Estimated by a model fitted to DFT

1. zinc oxide (ZnO), Cu(i)–In(Zn) pair: ML-DFT-HSE06 (remark: shallow levels aren't counted) transition level ε(+2/0) measured from the VBM 2.52 eV
2. HfZrO4 [Pc], Cd on Zr's site next to Sc on Hf's site, an ordered alloy: surrogate DFT-HSE06 (remark: shallow levels aren't counted) transition level ε(0/−1) measured from the VBM 0.94 eV
3. tetragonal strontium titanate [I4/mcm], Ta(Sr)–P(Sr) pair: ML-predicted DFT-HSE06 (remark: shallow levels aren't counted) transition level ε(+6/+4) measured from the VBM 1.77 eV
4. gallium nitride (GaN), Co(i)–In(Ga) pair: ML-DFT-HSE06 (remark: shallow levels aren't counted) transition level ε(+3/+2) measured from the VBM 0.09 eV
5. molybdenite (molybdenum disulfide) [P6_3/mmc], W(Mo)–Li(Mo) pair: ML-predicted DFT-HSE06 (remark: shallow levels aren't counted) transition level ε(−2/−3) measured from the VBM 1.05 eV
6. 4H-silicon carbide [P6_3mc], K(C)–Be(Si) pair: ML-DFT-HSE06 (remark: shallow levels aren't counted) transition level ε(−1/−2) measured from the VBM 2.5 eV
7. zinc-blende boron nitride, Cl(i)–Re(B) pair: ML-predicted DFT-HSE06 (remark: shallow levels aren't counted) transition level ε(0/−1) measured from the VBM 4.45 eV
8. cadmium telluride (CdTe), I(Te)–F(Te) pair: ML-DFT-HSE06 (remark: shallow levels aren't counted) transition level ε(+2/0) measured from the VBM 1.14 eV
9. bixbyite indium oxide, N(O)–C(In) pair: surrogate DFT-HSE06 (remark: shallow levels aren't counted) transition level ε(+5/+4) measured from the VBM 0.45 eV
10. cubic Sc2O3 [Ia-3], interstitial Cu next to interstitial Cu: ML-DFT-HSE06 (remark: shallow levels aren't counted) transition level ε(+3/+2) measured from the VBM 2.08 eV
11. A-type lanthanum oxide, Sr(La)–Mo(La) pair: surrogate DFT-HSE06 (remark: shallow levels aren't counted) transition level ε(−2/−3) measured from the VBM 4.83 eV
12. monoclinic hafnium oxide [P2_1/c], Y(Hf)–Li(Hf) pair: surrogate DFT-HSE06 (remark: shallow levels aren't counted) transition level ε(−2/−4) measured from the VBM 2.13 eV